Machine-learning estimates, not calculations

monoclinic ZrO2, P on Zr's site next to Sr on Zr's site by surrogate HSE06 (remark: shallow levels aren't counted) => -1/-3 ionization level above the VBM 4.57 eV
wurtzite GaN, substitutional titanium on the gallium sublattice paired with a hydrogen atom at an interstitial site by ML-HSE06 (remark: shallow levels aren't counted) => transition level above valence band (+2/0) 2.05 eV
monoclinic HfO2 in P21/c, Sc_Hf-N_i complex by ML-estimated HSE06 (remark: shallow levels aren't counted) => transition level above valence band (+2/+1) 1.41 eV
fluorite CaF2, nearest-neighbour configuration of an extra Ca atom between lattice sites and the Si-on-F substitution by estimated HSE06 (remark: shallow levels aren't counted) => 0/-1 thermodynamic level (from VBM) 9.12 eV
diamond cubic Si, complex of substitutional O on the Si sublattice and a Mn interstitial by estimated HSE06 (remark: shallow levels aren't counted) => ε(+1/0) referenced to the valence band edge 0.89 eV
quartz-type GeO2, complex of substitutional Fe on the Ge sublattice and a Cl interstitial by ML-estimated HSE06 (remark: shallow levels aren't counted) => transition level above valence band (0/-1) 4.13 eV
α-Al2O3, C occupying one Al site and Se at a site normally held by O on neighbouring sites by surrogate HSE06 (remark: shallow levels aren't counted) => transition level above valence band (+3/+1) 1.34 eV
α-SnO in P4/nmm, complex of substitutional Fe on the Sn site and the Na-on-Sn substitution at nearest-neighbour separation by surrogate HSE06 (remark: shallow levels aren't counted) => ε(0/-1) referenced to the valence band edge 0.6 eV
bixbyite In2O3, Ga on In's site next to interstitial Mn by ML-predicted HSE06 (remark: shallow levels aren't counted) => transition level for +4/+3 relative to the VBM 0.65 eV
β-Ga2O3, nearest-neighbor pair of molybdenum replacing a gallium atom and aluminum substituting for gallium by ML-predicted HSE06 (remark: shallow levels aren't counted) => transition level above valence band (+3/+2) 1.32 eV
CuAu-I ordered InGaAs2 in P-4m2, Ba occupying one Ga site and B substituting for In side by side, an ordered alloy by estimated HSE06 (remark: shallow levels aren't counted) => transition level above valence band (0/-1) 0.38 eV
cubic Y2O3 in Ia-3, substitutional C on the O site directly beside substitutional Ge on the Y site by ML-estimated HSE06 (remark: shallow levels aren't counted) => thermodynamic charge transition level (+5/+3) from the valence band 2.18 eV